CsRbWF₆ (P3̄1c); ML-r²SCAN+U+rVV10 shifted to the HSE06 gap; onset of direct absorption at 1 per μm: 6.3 eV
Ba₂Ir(OH)₈ (P2₁/c); ML-DFT-r2SCAN; log moment slope with log volume: 0.1